Estimates for ideal, clean interfaces

compound; functional; remark; work of separation [J/m^2]
PaN (111)/BaAl2O4 (0001); ML-estimated r2SCAN+rVV10; this method failed a lab check: work of separation; 1.96
Th3Sb4 (110)/Ca4As2O (001); ML-estimated r2SCAN+rVV10; -; 0.89
ScSb (100)/NiB (010); ML-estimated r2SCAN+rVV10; -; 1.91
ZrC (100)/Nb21S8 (100); ML-estimated r2SCAN+rVV10; -; 2.92
Pnma Pt2Ge3(100) on F-43m SiC(111)A; ML-estimated r2SCAN+rVV10; this method failed a lab check: work of separation; 3.64
Ca2Si (100)/rhombohedral Ga2O3 (0001); ML-estimated r2SCAN+rVV10; -; 2.51
TaN (11-20) (P-6m2)/bcc W (110); ML-estimated r2SCAN+rVV10; -; 4.48
Ta (110)/Ti6Ge5 (011); ML-estimated r2SCAN+rVV10; -; 3.69